Approximate values from a learned model for materials that may not exist (not simulated directly).

compound; space group; system; method; remark; result
Sr-Tl-Ni compound Sr₃TlNi₃; P-1, #2; (011) face; ML-DFT (r2SCAN); -; surface energy γ 0.58 J/m²
BaTiO3/PbHf0.25Ge0.75O3 on LaAl0.5Y0.5O3(001); -; -; an ML model of a dielectric-dependent hybrid + SOC; this method failed a lab check; VBO (BaTiO₃ − PbHf₀.₂₅Ge₀.₇₅O₃) -0.50 eV
AlGaAs (81.25% Al)–GaAs heterointerface grown on GaSb(001); -; -; ML-HSE06 + SOC; this method failed a lab check; VBO (Al₀.₈₁₂₅Ga₀.₁₈₇₅As − GaAs) -0.43 eV
Cu₈Ga₇OsO₁₆ (copper gallium osmium oxide); P1, #1; -; ML-r2SCANh; -; estimated E_gap 0.74 eV
La₃AgSbPS₂; Pmc2₁, #26; -; ML-hybrid DFT (HSE06); -; formation energy from the elements -1.69 eV atom⁻¹
Bi₄Se₃S₃; Pmc2₁, #26; (010) face, from the bulk band edges; ML-hybrid DFT (HSE06); -; ionisation energy 6.07 eV
a-B₂O₃–Al₂O₃–Ga₂O₃ (51 mol% B₂O₃, 27 mol% Al₂O₃, 22 mol% Ga₂O₃); -; -; ML-DFT (r2SCAN); a learned potential made the glass; total dielectric constant (electronic + ionic) 6.24
LiInSb4; Pnma; Li on Sb's site; ML-hybrid DFT (HSE06); further charges may be stable; charge-state transition level (−1/0) referenced to the VBM 0.16 eV